Surrogate-model predictions

formula & space group & system & method & remark & result \\
\hline
ferroelectric orthorhombic HfO2 & - & vacancy of O next to interstitial K & ML-HSE06 & shallow levels aren't counted & transition level above valence band (-1/-2) 5.81 eV \\
quartz (SiO2) & P3221 & Mg_Si-Cu_i complex & surrogate HSE06 & shallow levels aren't counted & ε(+1/0) − E_V 2.43 eV \\